Within ML-DFT (PBEsol), cubic TaTiNbSi6 [#216] is found to have a bulk modulus K of 174 GPa.
Within ML-r2SCAN+rVV10, monoclinic Ba5Au2O2 [#12] is found to have a bulk modulus K of 26.8 GPa.
monoclinic CrFe3Te3P5O24 [#8] was studied in ML-r2SCAN+U, where its bulk modulus K equals 63 GPa.
Within ML-r2SCAN+rVV10, cubic Li2RbBiTe3 [#198] is found to have a bulk modulus K of 18.5 GPa.
Within ML-r2SCAN+rVV10, trigonal MnNb2S4 [#164] is found to have a bulk modulus K of 62 GPa.
Within ML-r2SCAN meta-GGA, orthorhombic MgPt2P [#62] is found to have a bulk modulus K of 154 GPa.
tetragonal ordered MgTe0.2Se0.3S0.5 [#115] was studied in ML-r2SCAN+D4, where its bulk modulus K equals 51.4 GPa.
Within ML-r2SCAN+rVV10, Ba8Sr8As5P5H2 [P63/mmc] is found to have a bulk modulus K of 39.0 GPa.